Rough figures, taken from calculations and perturbed at random.

For the beryllium–beryllium complex (Be_Ga–Be_Ga) in β-Ga₂O₃ (remark: the host may rearrange around Be_Ga–Be_Ga(+1)), the transition level below conduction band (+1/0) expected from approximate HSE is 3.2 eV.
Property: binding energy (positive if they attract) (As_Ga(+1) + v_Ga(-2) → As_Ga–v_Ga(-1)); system: the arsenic–vacancy complex (As_Ga–V_Ga) in zinc-blende GaAs (remark: As_Ga–v_Ga can rearrange into a lower defect; v_Ga can rearrange into a lower defect); approximate r²SCAN value: about 1.55 eV.
The transition level above valence band (+2/0) for the lanthanum–hydrogen complex (La_Ca–Hᵢ) in fluorite CaF₂ (remark: La_Ca–H_i(+2) is lower with its parts further apart), according to approximate HSE, is about 4.81 eV.
The approximate HSE transition level below conduction band (-2/-3) for the lithium–vacancy complex (Li_Zn–V_Zn) in InGaZnO₄ (#10, ordered alloy phase) is 1.4 eV.
Method: approximate HSE; property: binding energy (positive if they attract) (between neutral defects); structure: the fluorine–vacancy complex (F_O–V_Sr) in tetragonal SrTiO₃ (remark: sensitive to the host's soft mode; the perfect host can distort, which the reference lacks; the host may rearrange around v_Sr(0)); value: 2.3 eV.
The short answer is that the approximate HSE transition level below conduction band (0/-1) for the sulfur–zirconium complex (S_O–Zr_Si) in alpha-quartz SiO₂ is 0.86 eV.
